Surrogate-model predictions

* wurtzite ZnO, substitutional fluorine on the oxygen sublattice paired with a zinc interstitial: ML-predicted HSE06 (remark: shallow levels aren't counted) +3/+1 level relative to the VBM 2.13 eV
* diamond cubic Si in Fd-3m, F at an interstitial site with the Mn_i defect as its nearest neighbour: ML-predicted HSE06 (remark: shallow levels aren't counted) +2/+1 transition level relative to the CBM (downward) 1.05 eV
* Ge in Fd-3m, Re_Ge-V_Ge pair in the -1 charge state, diamond-cubic: estimated r2SCAN diffusion barrier 1.7 eV
* Si2N2O in Cmc21, +1 state of interstitially diffusing F, orthorhombic: ML-predicted HSE06 diffusion barrier 1.75 eV
* rock-salt MgO, strontium atom occupying a magnesium site beside substitutional niobium on the magnesium sublattice: estimated HSE06 (remark: shallow levels aren't counted) 0/-1 level, VBM-referenced 6.38 eV
* Al2O3, +5 state of diffusing Bi interstitials, corundum: ML-predicted r2SCAN diffusion barrier 4.62 eV
* CdTe, Mn_Cd with a neighbouring V_Cd, q = -2, zinc-blende: estimated HSE06 energy barrier for diffusion (excluding formation) 1.27 eV
* alpha-BeO, Ti on the Be site next to Zr substituting for Be: surrogate HSE06 (remark: shallow levels aren't counted) transition level above valence band (-3/-4) 9.37 eV